Estimated by a model fitted to DFT

estimated HSE06 predicts that a nearest-neighbor pair of interstitial O and an extra, interstitial Cu atom in monoclinic HfO2 has a binding energy of the complex formed via Cu_i(+2) + O_i(+1) → Cu_i–O_i(+3) of -0.01 eV.

ML-HSE06 predicts that Hf_int, q = +1 in SiC (3C) has a migration enthalpy of 1.81 eV.

surrogate HSE06 predicts that the V_Zr defect immediately neighbouring N on the O sublattice in monoclinic ZrO2 in P21/c (remark: shallow levels aren't counted) has a ε(+3/+1) above the valence band maximum of 1.99 eV.

surrogate HSE06 gives the Cr_i-O_i complex in Si-I (remark: shallow levels aren't counted) a thermodynamic charge transition level (+1/0) from the valence band of 1.13 eV.

ML-estimated HSE06 predicts that the Al_O substitutional defect and Sn on the Al sublattice side by side in α-Al2O3 in R-3c has a fixed-charge binding energy (q = +1) of 1.62 eV.

ML-predicted HSE06 gives P on the N site next to Si replacing a N atom in wurtzite GaN in P63mc (remark: shallow levels aren't counted) a +1/0 level, VBM-referenced of 1.56 eV.